Output of a DFT surrogate for materials that may not exist:

Calculations on Al₆RuZn in P4₂/mnm, #136 with ML-r2SCAN yield an intrinsic resistivity at 300 K of 31.9 μΩ·cm. With ML-r2SCAN, we obtain for MgNi₂Ta in Fm-3m, #225 a bare plasma frequency ωpl of 4.70 eV. With ML-r2SCAN, we obtain for amorphous SiO2/HfO2 with an oxide layer of 75% Sn and 25% Ta (remark: a learned potential made the glass; this method failed a lab check; the HfO2 is largely crystalline) a shift in threshold voltage of -0.092 V. With ML-r2SCAN, we obtain for the (112) surface of YbPt2GaGe in P4/nmm an adsorption energy of CO calculated with the r²SCAN functional of -1.16 eV. With ML-r2SCAN, we obtain for Sr₃Te₅W (001) in P-1, #2 a surface energy of 0.25 J/m2. With ML-HSE06, we obtain for Hg₃Mo₂Se₉ in P2₁/m, #11 an estimated energy gap of 1.30 eV. Calculations on Cl₉GaTl₂ in P-3m1, #164 with ML-HSE06 yield a high-frequency dielectric constant of 3.36. Calculations on CaPb3 on Si(111) with ML-r2SCAN yield a specific interface energy γi of 0.44 J/m2. Calculations on O₆PdSr₂Ti in P2₁/c, #14 with ML-r²SCAN+U yield an estimated energy gap of 1.21 eV. Calculations on amorphous SiO2/HfO2 with an oxide layer of 50% Bi and 50% Ca with ML-r2SCAN (remark: a learned potential made the glass; this method failed a lab check; the HfO2 is largely crystalline) yield a shift in threshold voltage of -0.878 V. Calculations on the Ti₂CCl₂/monolayer molybdenum ditelluride contact with ML-r²SCAN+rVV10 yield a rigid work of separation of 0.27 J/m2. Calculations on amorphous Zn57In36Ga7 oxide with ML-r²SCAN+rVV10 (remark: a learned potential made the glass) yield a per-atom formation energy of -1.66 eV per atom.